A fitted model's guesses for real and hypothetical materials:

ML-DFT (r2SCAN) run on Mg2GeB2O7 (P-421m, no. 113) finished: max. shear d coefficient = 1.77 pC/N
ML-r²SCAN+rVV10 and r²SCAN run on potassium calcium phosphide KCaP (P-62m, no. 189) finished: max. shear d coefficient = 6.0 pC/N
ML-DFT (r2SCAN) run on La3HgInS7 (P63) finished: max. shear d coefficient = 35 pC/N
ML-DFT (r2SCAN) run on AlGaCu2Bi3Sb3Te13 (I-42m, no. 121) finished: max. shear d coefficient = 15.4 pC/N
ML-r²SCAN and HSE06 run on Eu2Ge2O7 (P1, no. 1) finished: max. shear d coefficient = 14.1 pC/N
ML-r²SCAN+rVV10 and r²SCAN run on BiSe2 (P21) finished: max. shear d coefficient = 13.3 pC/N
ML-r²SCAN+rVV10 and r²SCAN run on In7Te10 (R32) finished: max. shear d coefficient = 5.7 pC/N
ML-r²SCAN+rVV10 and r²SCAN run on barium calcium silver arsenide BaCaAg2As2 (P21, no. 4) finished: max. shear d coefficient = 5.8 pC/N
ML-DFT (r2SCAN) run on Ag3SeF (R3, no. 146) finished: max. shear d coefficient = 51 pC/N
ML-r²SCAN+rVV10 and r²SCAN run on GaInSb2 (P-4m2) finished: max. shear d coefficient = 5.2 pC/N
ML-r²SCAN+rVV10 and r²SCAN run on silver calcium tin sulfide Ag2CaSnS4 (I-42m, no. 121) finished: max. shear d coefficient = 47 pC/N
ML-DFT (r2SCAN) run on RbSr3Be3(BO3)3F4 (R3m, no. 160) finished: max. shear d coefficient = 17.0 pC/N
ML-DFT (r2SCAN) run on Al7RhGeO8 (F-43m) finished: max. shear d coefficient = 5.5 pC/N
ML-r²SCAN+rVV10 and r²SCAN run on strontium lead sulfide Sr5PbS13 (P3121, no. 152) finished: max. shear d coefficient = 18.3 pC/N
ML-r²SCAN+rVV10 and r²SCAN run on sodium barium arsenide NaBaAs (P-62m, no. 189) finished: max. shear d coefficient = 5.2 pC/N
ML-r²SCAN+rVV10 and r²SCAN run on scandium aluminum antimonide ScAlSb2 (I-42d, no. 122) finished: max. shear d coefficient = 10.0 pC/N